# Estimates from a network trained on simulations for real and hypothetical materials

Crystal  Symmetry  System  Theory  Remark  Result
TaSi₂ (0001)/Ni (001) interface  -  -  ML-r2SCAN+rVV10  this method failed a lab check  work of separation (WoS) 5.1 J/m²
Ba3Fe(CN)3  P63/m  (11-20) surface, from the bulk band edges  ML-r2SCAN  -  valence band maximum below the vacuum level 1.9 eV
PtIn₂Se₅ (platinum indium selenide)  C2/c, monoclinic  (110)-oriented surface, from the bulk band edges  ML-HSE06  -  valence band maximum below the vacuum level 5.7 eV
CaTiO₃ (100)/CuZn (110) interface  -  -  ML-r2SCAN+rVV10 with HSE06 band edges  -  n-type barrier height 0.2 eV
InGaSb (In content 31.25%)/GaAsSb (Sb content 43.75%) heterojunction (substrate: InAs(001))  -  -  ML-HSE06+SOC  this method failed a lab check  E_c(GaAs₀.₅₆₂₅Sb₀.₄₃₇₅) - E_c(In₀.₃₁₂₅Ga₀.₆₈₇₅Sb) -0.4 eV
ZrSn₂ intermetallic  P6₂22, hexagonal  (112̄2)-oriented surface  ML-RPBE  -  E_ads(N) from RPBE -1.0 eV
Sr₉Ga₆FeP₁₆ (strontium gallium iron phosphide)  I4̄2d, tetragonal  (312)-oriented surface, from the bulk band edges  ML-r2SCAN+rVV10  -  valence band maximum below the vacuum level 3.9 eV
K₂C₂O₄  P2₁/c, monoclinic  -  ML-r2SCAN+rVV10  without LO-TO splitting  maximum zone-center phonon frequency (no LO-TO splitting) 1655 cm⁻¹
CaPd₅C₃ (calcium palladium carbide)  P1, triclinic  Ca–C antisite pair, charge: 0  ML-r2SCAN  -  E_f (close antisite pair) 4.1 eV
Co6Sb2B  Fm-3m  -  ML-r2SCAN, quasi-harmonic to first order  -  mean linear thermal expansion coefficient at 300 K from r2SCAN 15 10⁻⁶/K
Cu₁₆Ni₉Pd₃ intermetallic  P4₂/mcm, tetragonal  (101)-oriented surface  ML-RPBE  -  surface energy γ 1.5 J/m²
BaSr₂LaO₄F  I4/mcm, tetragonal  point defect V_F  ML-DD-RSH-CAM  further charges may be stable  ε(0/1-) − E_v 5.4 eV
amorphous Mg0.9Ge0.1O1.1 on 4H-SiC  -  -  ML-r2SCAN with hybrid band edges  a learned potential made the glass; this method failed a lab check  ΔE_c (Mg₀.₉Ge₀.₁O₁.₁ minus 4H-SiC) -0.2 eV
Tl₂ZrO₃ (thallium zirconium oxide)  Pnma, orthorhombic  -  ML-r2SCAN+rVV10  -  estimated band-gap energy 2.1 eV
Y₂WO₆ (yttrium tungsten oxide)  P2₁2₁2₁, orthorhombic  point defect Nb_W  ML-HSE06  further charges may be stable  ε(0/1-) − E_v 1.2 eV
MnFe2CoB4  Pm  neutral B vacancy, B-rich  ML-r2SCAN  -  formation energy 0.6 eV
Ba₆Ga₂Si (barium gallium silicide)  Immm, orthorhombic  -  ML-r2SCAN  -  formation enthalpy -0.3 eV/atom
ZrWRu₄ZnSn  P4/mmm, tetragonal  (100)-oriented surface  ML-r2SCAN  -  surface energy γ 2.2 J/m²
MnCoSi (manganese cobalt silicide)  Pnma, orthorhombic  (201)-oriented surface  ML-r2SCAN  -  surface energy γ 2.2 J/m²
Sc₄Ta₂B₅ (scandium tantalum boride)  P2/m, monoclinic  -  ML-r2SCAN  -  K_0 142 GPa
Cr₃Ta/a-Al₂O₃ gate stack  -  -  ML-r2SCAN  a learned potential made the glass; this method failed a lab check  metal gate effective work function 4.0 eV
Hf₄Ta₈Mo₃C₁₂ (hafnium tantalum molybdenum carbide)  P3m1, trigonal  -  ML-r2SCAN  -  rigidity modulus 191 GPa
CuInSe₂ (110) [I4̄2d] with a CsAu (110) [Pm3̄m] overlayer, coincidence cell 2  -  -  ML-r2SCAN+rVV10  this method failed a lab check  work of interfacial separation 0.7 J/m²
RuAl(110) on CoSi(001) (FeSi structure)  -  -  ML-r2SCAN+rVV10  this method failed a lab check  work of separation (WoS) 3.9 J/m²
Na₆ZnSi₂Ge  Pm, monoclinic  -  ML-r2SCAN  -  estimated band-gap energy 0.0 eV
Na₂Li₂Mn₂P₂Se  I4mm, tetragonal  -  ML-r2SCAN  -  estimated band-gap energy 1.1 eV
non-crystalline W-Mo-B (11 at.% Mo and 10 at.% B, balance W)  -  -  ML-r2SCAN  a learned potential made the glass  ΔE_form 0.3 eV/atom
ZnTe/Al₀.₈₁₂₅Ga₀.₁₈₇₅As₀.₀₆₂₅Sb₀.₉₃₇₅ heterojunction (substrate: AlSb(001))  -  -  ML-HSE06+SOC  this method failed a lab check  E_c(Al₀.₈₁₂₅Ga₀.₁₈₇₅As₀.₀₆₂₅Sb₀.₉₃₇₅) - E_c(ZnTe) -0.1 eV
HfSiO4  I41/amd  interstitial Ag  an ML model of the study of a defect (r2SCAN, against HSE06's band edges)  further charges may be stable  mid-gap defect formation energy in the most favourable chemical-potential limit 5.9 eV
RaAl₄O₇ (radium aluminum oxide)  Pnma, orthorhombic  point defect Alᵢ, at the chemical potential limit most favorable to the defect  ML-r2SCAN with HSE06 band edges  further charges may be stable  defect formation enthalpy with the Fermi energy at midgap -0.9 eV
baddeleyite-type ZrO₂ (001)/Cd (0001) interface  -  -  ML-r2SCAN+rVV10  this method failed a lab check  work of separation (WoS) 0.6 J/m²
HfAl₃ contact on Si (111)  -  -  ML-r2SCAN  -  specific interfacial energy 1.1 J/m²